These calculated values have been blurred a little, so none is exact

Formula & Case & Theory & Remark & Result \\
\hline
monoclinic HfO2 & S substituting for O in the first coordination shell of one Nb atom in place of a host Hf atom & approximate HSE06 & a level of Nb_Hf–S_O may be missing & +5/+3 thermodynamic level (from VBM) 1.18 eV \\
4H-SiC & complex of As replacing a Si atom and Mg substituting for Si & approximate HSE06 & - & transition level above valence band (0/-1) 0.94 eV \\
wurtzite GaN & complex of Al in place of one Ga atom and a Mn atom occupying a Ga site & approximate HSE06 & - & charge-conserving binding energy for Al_Ga(0) + Mn_Ga(+1) → Al_Ga–Mn_Ga(+1) 0.01 eV \\